{"formula": "Ni2MoO5", "sg": "Pmc21", "xc": "ML-r2SCAN and HSE06", "static relative permittivity": 12.2}
{"formula": "Zr3Mg on an a-Al2O3 substrate", "xc": "ML-r2SCAN meta-GGA", "remark": "a learned potential made the glass; this method failed a lab check", "effective work function [eV]": 3.49}